## a-SiO2/a-HfO2 heterostructure with a ternary oxide interlayer of 50 cation% Ga and 50 cation% Tm
ML-r2SCAN meta-GGA results
remark: a learned potential made the glass; this method failed a lab check; the HfO2 is largely crystalline
ΔVT: -0.078 V

## a-SiO2/a-HfO2 heterostructure with a ternary oxide interlayer of 50 cation% Rb and 50 cation% Ta
ML-r2SCAN meta-GGA results
remark: a learned potential made the glass; this method failed a lab check; the HfO2 is largely crystalline
ΔVT: -1.183 V

## a-SiO2/a-HfO2 heterostructure with a ternary oxide interlayer of 50 cation% Al and 50 cation% Ta
ML-r2SCAN meta-GGA results
remark: a learned potential made the glass; this method failed a lab check; the HfO2 is largely crystalline
ΔVT: 0.065 V

## a-SiO2/a-HfO2 heterostructure with a ternary oxide interlayer of 75 cation% V and 25 cation% Ti
ML-r2SCAN meta-GGA results
remark: a learned potential made the glass; this method failed a lab check; the HfO2 is largely crystalline
ΔVT: -0.220 V

## a-SiO2/a-HfO2 heterostructure with a ternary oxide interlayer of 75 cation% Po and 25 cation% Ti
ML-r2SCAN meta-GGA results
remark: a learned potential made the glass; this method failed a lab check; the HfO2 is largely crystalline
ΔVT: -0.826 V

## amorphous SiO2/HfO2 with an oxide layer of 50% C and 50% V
ML-r2SCAN meta-GGA results
remark: a learned potential made the glass; this method failed a lab check; the HfO2 is largely crystalline
ΔVT: -0.357 V

## a-SiO2/a-HfO2 heterostructure with a ternary oxide interlayer of 75 cation% Ga and 25 cation% Sr
ML-r2SCAN meta-GGA results
remark: a learned potential made the glass; this method failed a lab check; the HfO2 is largely crystalline
ΔVT: -0.316 V

## a-SiO2/a-HfO2 (Tl oxide layer, 3.6×10¹⁴ cations cm⁻²)
ML-r2SCAN meta-GGA results
remark: a learned potential made the glass; this method failed a lab check; the HfO2 is largely crystalline
ΔVT: -1.157 V

## amorphous SiO2/HfO2 with an oxide layer of 75% Na and 25% Ga
ML-r2SCAN meta-GGA results
remark: a learned potential made the glass; this method failed a lab check; the HfO2 is largely crystalline
ΔVT: -1.212 V

## a-SiO2/a-HfO2 heterostructure with a ternary oxide interlayer of 50 cation% Be and 50 cation% Ti
ML-r2SCAN meta-GGA results
remark: a learned potential made the glass; this method failed a lab check; the HfO2 is largely crystalline
ΔVT: 0.030 V

## a-SiO2/a-HfO2 heterostructure with a ternary oxide interlayer of 50 cation% Ba and 50 cation% Ca
ML-r2SCAN meta-GGA results
remark: a learned potential made the glass; this method failed a lab check; the HfO2 is largely crystalline
ΔVT: -1.181 V

## a-SiO2/a-HfO2 heterostructure with a ternary oxide interlayer of 50 cation% Gd and 50 cation% Yb
ML-r2SCAN meta-GGA results
remark: a learned potential made the glass; this method failed a lab check; the HfO2 is largely crystalline
ΔVT: -0.374 V

## a-SiO2/a-HfO2 heterostructure with a ternary oxide interlayer of 75 cation% Ag and 25 cation% Sr
ML-r2SCAN meta-GGA results
remark: a learned potential made the glass; this method failed a lab check; the HfO2 is largely crystalline
ΔVT: -1.058 V

## a-SiO2/a-HfO2 (Nd oxide layer, 10.9×10¹⁴ cations cm⁻²)
ML-r2SCAN meta-GGA results
remark: a learned potential made the glass; this method failed a lab check; the HfO2 is largely crystalline
ΔVT: -0.574 V

## a-SiO2/a-HfO2 heterostructure with a ternary oxide interlayer of 50 cation% Na and 50 cation% V
ML-r2SCAN meta-GGA results
remark: a learned potential made the glass; this method failed a lab check; the HfO2 is largely crystalline
ΔVT: -1.096 V

## a-SiO2/a-HfO2 heterostructure with a ternary oxide interlayer of 50 cation% Ca and 50 cation% W
ML-r2SCAN meta-GGA results
remark: a learned potential made the glass; this method failed a lab check; the HfO2 is largely crystalline
ΔVT: -0.493 V